Estimated by a model fitted to DFT

Q: What does surrogate HSE06 give for the Feᵢ-S_O complex in monoclinic ZrO₂ (P2₁/c) (remark: shallow levels aren't counted)?
A: The ε(0/-) − Ev is 4.98 eV.

Task: estimate the ML-estimated HSE06 result for F on O's site next to I on O's site in α-Al2O3 (R-3c) (remark: shallow levels aren't counted).
Answer: ε(3+/2+) − Ev 0.38 eV

Q: What does ML-HSE06 give for the W_Hf-Mn_Zr complex in monoclinic ZrHfO₄ (Pc) (ordered alloy structure) (remark: shallow levels aren't counted)?
A: The ε(0/-) − Ev is 3.46 eV.

Task: estimate the ML-predicted HSE06 result for In on C's site next to interstitial F in 3C-SiC (F-43m) (remark: shallow levels aren't counted).
Answer: ε(-/2-) − Ev 2.14 eV

Task: estimate the surrogate HSE06 result for the Nᵢ-V_O complex in α-quartz SiO₂ (remark: shallow levels aren't counted).
Answer: ε(+/0) − Ev 4.25 eV

Q: What does ML-estimated HSE06 give for As on Hf's site next to interstitial vanadium (V, which isn't a vacancy) in HfO2 (Pca21) (remark: shallow levels aren't counted)?
A: The ε(-/2-) − Ev is 4.51 eV.

Task: estimate the ML-HSE06 result for the Re_In-Mg_In complex in bixbyite In₂O₃ (Ia3̄) (remark: shallow levels aren't counted).
Answer: ε(3+/2+) − Ev 1.68 eV

Q: What does ML-predicted HSE06 give for the Liᵢ-Clᵢ complex in β-Ga₂O₃ (C2/m) (remark: shallow levels aren't counted)?
A: The ε(+/0) − Ev is 3.04 eV.

Task: estimate the ML-HSE06 result for the Feᵢ-Li_Al complex in wurtzite AlN (P6₃mc) (remark: shallow levels aren't counted).
Answer: ε(+/0) − Ev 1.38 eV

Task: estimate the ML-predicted HSE06 result for interstitial Cr next to interstitial Mn in diamond cubic Si (Fd-3m) (remark: shallow levels aren't counted).
Answer: ε(2+/+) − Ev 0.37 eV

Q: What does estimated HSE06 give for the I_O-Cl_O complex in rutile TiO₂ (P4₂/mnm) (remark: shallow levels aren't counted)?
A: The ε(4+/2+) − Ev is 0.65 eV.

Q: What does ML-HSE06 give for the Oᵢ-Ag_Ge complex in zinc-blende SiGe (ordered alloy structure) (remark: shallow levels aren't counted)?
A: The ε(+/0) − Ev is 0.04 eV.